Machine-learning estimates, not calculations

3C-SiC [F-43m], nearest-neighbor pair of a Cu_i interstitial and Be replacing a C atom by surrogate HSE06 (remark: shallow levels aren't counted) => transition level above valence band (0/-1) 1.03 eV